Crystal  Space group  Case  Method  Remark  Ionization energy [eV]
SrOF  P4/nmm  (001) facet, from the bulk band edges  ML-r²SCAN  -  5.18
ScGeBO5  P212121  (101) facet, from the bulk band edges  ML-r²SCAN  -  7.65
BaCaAs  P1  (10-1) facet, from the bulk band edges  ML-HSE  -  2.47
ScTaNb2O9  P212121  (101) surface, from the bulk band edges  ML-HSE  -  8.74
ordered GaAs0.5P0.5  I-42d  (110) facet, from the bulk band edges  ML-r2SCAN+rVV10  -  5.30
NdAlO3  Pnma  (100) surface, from the bulk band edges  ML-r²SCAN  4f levels left out  6.92
La3AlO3N2  Pnma  (100) surface, from the bulk band edges  ML-HSE  -  4.38
FeVO4  C2/m  (001) facet, from the bulk band edges  ML-HSE  -  7.92
MoO3  Pbcn  (010) surface, from the bulk band edges  ML-r²SCAN  -  8.60
TlInSe2O  P-1  (010) facet, from the bulk band edges  ML-HSE  -  5.86
Ca4MgAl10C10  R3m  (11-20) facet, from the bulk band edges  ML-HSE  -  4.06
CaMg7Zn16As16  C2/m  (010) facet, from the bulk band edges  ML-HSE  -  4.61
MgTiIrAl  F-43m  (110) facet, from the bulk band edges  ML-r²SCAN  -  4.10
Sr5Sn2As6  Pbam  (100) facet, from the bulk band edges  ML-r2SCAN+rVV10  -  2.96
ZnGe2O5  P-1  (1-11) facet, from the bulk band edges  ML-r²SCAN  -  7.90
ZnThF6  R-3m  (11-26) facet, from the bulk band edges  ML-HSE  -  10.11